Properties predicted by machine learning

With an ML model of a dielectric-dependent hybrid + spin-orbit coupling, we obtain for BaZr0.75Sn0.25O3/PbRuO3 on LaInO3(001) (remark: this method failed a lab check) a barrier height for electrons going from BaZr0.75Sn0.25O3 to PbRuO3 of -2.26 eV.

Calculations on the Sr0.5Pb0.5Hf0.5Ti0.5O3/LaScO3 interface, strained to BaSn0.5Ge0.5O3 (001) with an ML model of a dielectric-dependent hybrid + spin-orbit coupling (remark: this method failed a lab check) yield a barrier height for electrons going from Sr0.5Pb0.5Hf0.5Ti0.5O3 to LaScO3 of 1.84 eV.

Calculations on β-Al0.25In0.25Ga1.5O3/β-Al1.5Ga0.5O3 on β-Ga2O3(010) with an ML model of a dielectric-dependent hybrid + spin-orbit coupling (remark: this method failed a lab check) yield a barrier height for electrons going from β-Al0.25In0.25Ga1.5O3 to β-Al1.5Ga0.5O3 of 1.47 eV.

Calculations on the KTa0.5Nb0.5O3/NaTaO3 interface, strained to AgTaO3 (001) with an ML model of a dielectric-dependent hybrid + spin-orbit coupling (remark: this method failed a lab check) yield a barrier height for electrons going from KTa0.5Nb0.5O3 to NaTaO3 of 0.81 eV.

With an ML model of a dielectric-dependent hybrid + spin-orbit coupling, we obtain for KNbO3/Ba0.5Sr0.5ZrO3 on BaSnO3(001) (remark: this method failed a lab check) a barrier height for electrons going from KNbO3 to Ba0.5Sr0.5ZrO3 of 2.26 eV.

Calculations on the β-Al0.75Ga1.25O3/β-AlGaO3 interface, strained to β-Ga2O3 (010) with an ML model of a dielectric-dependent hybrid + spin-orbit coupling (remark: this method failed a lab check) yield a barrier height for electrons going from β-Al0.75Ga1.25O3 to β-AlGaO3 of 0.31 eV.

Calculations on the β-Al0.75In0.25GaO3/β-AlGaO3 interface, strained to β-Al1.25In0.5Ga0.25O3 (−201) with an ML model of a dielectric-dependent hybrid + spin-orbit coupling (remark: this method failed a lab check) yield a barrier height for electrons going from β-Al0.75In0.25GaO3 to β-AlGaO3 of 0.26 eV.

With an ML model of a dielectric-dependent hybrid + spin-orbit coupling, we obtain for PbZr0.25Hf0.75O3/Y0.5Bi0.5Sc0.25Lu0.75O3 on PbSnO3(001) (remark: this method failed a lab check) a barrier height for electrons going from PbZr0.25Hf0.75O3 to Y0.5Bi0.5Sc0.25Lu0.75O3 of 1.00 eV.

With an ML model of a dielectric-dependent hybrid + spin-orbit coupling, we obtain for SrSnO3/K0.5Ag0.5Ta0.75Sb0.25O3 on Sr0.5Pb0.5SnO3(001) (remark: this method failed a lab check) a barrier height for electrons going from SrSnO3 to K0.5Ag0.5Ta0.75Sb0.25O3 of 0.09 eV.

Calculations on the Y0.5Bi0.5Ga0.25Lu0.75O3/Sr0.5Ca0.5HfO3 interface, strained to Y0.5Bi0.5Ga0.25Lu0.75O3 (001) with an ML model of a dielectric-dependent hybrid + spin-orbit coupling (remark: this method failed a lab check) yield a barrier height for electrons going from Y0.5Bi0.5Ga0.25Lu0.75O3 to Sr0.5Ca0.5HfO3 of 0.96 eV.

Calculations on the β-In0.5Ga1.5O3/β-Al0.5Ga1.5O3 interface, strained to β-Ga2O3 (−201) with an ML model of a dielectric-dependent hybrid + spin-orbit coupling (remark: this method failed a lab check) yield a barrier height for electrons going from β-In0.5Ga1.5O3 to β-Al0.5Ga1.5O3 of 0.51 eV.

Calculations on the SrSnO3/SrSn0.75Ti0.25O3 interface, strained to SrTiO3 (001) with an ML model of a dielectric-dependent hybrid + spin-orbit coupling (remark: this method failed a lab check) yield a barrier height for electrons going from SrSnO3 to SrSn0.75Ti0.25O3 of 0.98 eV.

Calculations on the SrSn0.25Ti0.75O3/KTa0.25Nb0.75O3 interface, strained to CaZr0.5Ti0.5O3 (001) with an ML model of a dielectric-dependent hybrid + spin-orbit coupling (remark: this method failed a lab check) yield a barrier height for electrons going from SrSn0.25Ti0.75O3 to KTa0.25Nb0.75O3 of -0.68 eV.

With an ML model of a dielectric-dependent hybrid + spin-orbit coupling, we obtain for the β-In0.25Ga1.75O3/β-Al0.25In0.25Ga1.5O3 interface, strained to β-In0.5Ga1.5O3 (010) (remark: this method failed a lab check) a barrier height for electrons going from β-In0.25Ga1.75O3 to β-Al0.25In0.25Ga1.5O3 of 0.19 eV.

With an ML model of a dielectric-dependent hybrid + spin-orbit coupling, we obtain for the β-Al0.75In0.25GaO3/β-Al0.75Ga1.25O3 interface, strained to β-Al0.25Ga1.75O3 (010) (remark: this method failed a lab check) a barrier height for electrons going from β-Al0.75In0.25GaO3 to β-Al0.75Ga1.25O3 of 0.28 eV.

With an ML model of a dielectric-dependent hybrid + spin-orbit coupling, we obtain for β-In0.25Ga1.75O3/β-Al0.5In0.5GaO3 on β-Al0.25Ga1.75O3(−201) (remark: this method failed a lab check) a barrier height for electrons going from β-In0.25Ga1.75O3 to β-Al0.5In0.5GaO3 of 0.13 eV.

Calculations on β-In0.25Ga1.75O3/β-AlGaO3 on β-In0.25Ga1.75O3(010) with an ML model of a dielectric-dependent hybrid + spin-orbit coupling (remark: this method failed a lab check) yield a barrier height for electrons going from β-In0.25Ga1.75O3 to β-AlGaO3 of 1.21 eV.

With an ML model of a dielectric-dependent hybrid + spin-orbit coupling, we obtain for PbZrO3/SrGeO3 on PrScO3(001) (remark: this method failed a lab check) a barrier height for electrons going from PbZrO3 to SrGeO3 of -1.97 eV.

Calculations on Ba0.5Sr0.5Ti0.5Ge0.5O3/YLuO3 on SrTiO3(001) with an ML model of a dielectric-dependent hybrid + spin-orbit coupling (remark: this method failed a lab check) yield a barrier height for electrons going from Ba0.5Sr0.5Ti0.5Ge0.5O3 to YLuO3 of 2.28 eV.

Calculations on the β-Al1.25In0.25Ga0.5O3/β-Al0.25In0.5Ga1.25O3 interface, strained to β-AlGaO3 (−201) with an ML model of a dielectric-dependent hybrid + spin-orbit coupling (remark: this method failed a lab check) yield a barrier height for electrons going from β-Al1.25In0.25Ga0.5O3 to β-Al0.25In0.5Ga1.25O3 of -0.87 eV.

With an ML model of a dielectric-dependent hybrid + spin-orbit coupling, we obtain for the PbTiO3/LaAlO3 interface, strained to LaAl0.75Ga0.25O3 (001) (remark: this method failed a lab check) a barrier height for electrons going from PbTiO3 to LaAlO3 of 2.04 eV.

Calculations on the SrZr0.25Ti0.75O3/Ba0.5Sr0.5HfO3 interface, strained to GdScO3 (001) with an ML model of a dielectric-dependent hybrid + spin-orbit coupling (remark: this method failed a lab check) yield a barrier height for electrons going from SrZr0.25Ti0.75O3 to Ba0.5Sr0.5HfO3 of 1.80 eV.

Calculations on the SrSnO3/Sr0.5Pb0.5ZrO3 interface, strained to LSAT (001) with an ML model of a dielectric-dependent hybrid + spin-orbit coupling (remark: this method failed a lab check) yield a barrier height for electrons going from SrSnO3 to Sr0.5Pb0.5ZrO3 of 0.95 eV.

With an ML model of a dielectric-dependent hybrid + spin-orbit coupling, we obtain for PbSnO3/LaAl0.75Sc0.25O3 on LaYO3(001) (remark: this method failed a lab check) a barrier height for electrons going from PbSnO3 to LaAl0.75Sc0.25O3 of 2.27 eV.